Estimates, from a fitted model

Columns: ML-estimated highest optical mode frequency [cm⁻¹]; ML-estimated Vickers hardness [gigapascals]; ML-estimated enthalpy of formation [eV/atom]; ML-estimated Young's modulus [GPa]; ML-estimated Debye temperature [K]
Ag₅W₂O | 361, 3.20, 0.03, 130, 220
Sc5As3 | 305, 6.6, -1.3, 142, 380
SrB₃N₅C | 2323, 9.2, -1.0, 108, 510
Ba₂ScFeO₅ (Ima2) | 728, 5.7, -3.0, 131, 397
CeFeSe₁₂W₃ | 334, 2.36, -0.58, 42.7, 176
CaPtO₂ | 604, 6.3, -1.9, 145, 337
TbOBr | 493, 2.82, -3.3, 70, 239
CeAl₂₇Sb₁₂Ir₁₀ | 396, 5.4, -0.59, 130, 298